Estimates, from a fitted model

# ML-estimated highest Γ-point phonon frequency [cm⁻¹]; ML-estimated formation enthalpy per atom [eV per atom]; ML-estimated Debye temperature [K]; ML-estimated average atomic volume [Å³ per atom]
Fe5Y2F21, 646, -3.07, 369, 14.03
MgH8O4F2 [Pbcn, orthorhombic], 3811, -1.61, 469, 8.20
KNa2MnC6N6, 2087, -0.17, 251, 17.33
Gd3Ca8P7O14, 802, -2.74, 383, 16.36
SnGaAlO4, 864, -2.41, 382, 13.87
MoCrCoO7, 999, -1.70, 345, 13.71
Al4Be3Pr6O18, 830, -3.57, 560, 10.73
MgSI, 448, -1.15, 202, 27.9
Ti2Yb2Ca2O9, 759, -3.59, 518, 12.21
Sr2Si3Fe, 421, -0.47, 342, 22.4
PdNa2Br4O12, 858, -0.43, 235, 15.29
Rb2CdSe2O8, 903, -1.39, 258, 16.58
La2SrGeO5, 668, -3.12, 349, 15.95
SrP2TeO8, 1132, -2.40, 352, 13.78
MgK3Br5, 241, -2.00, 175, 32.3
Nb3Mg2CsO10, 941, -2.89, 412, 14.18
CuAlNaF6 [P2_1/c, monoclinic], 687, -3.05, 446, 11.49
Cs2KZrC6N6, 2104, -0.36, 178, 22.3
Hg0.74Cd0.26Se, 185, -0.33, 155, 28.4
AsH4ClO4 [I4_1/a, tetragonal], 2977, -1.04, 283, 11.98
Mo2AgPrO8, 892, -2.22, 299, 14.25
BeAl2ZnTeSe4, 511, -0.91, 283, 23.1
YCeO3, 535, -3.89, 421, 15.00
Ti0.87Al0.13N, 648, -1.73, 870, 9.52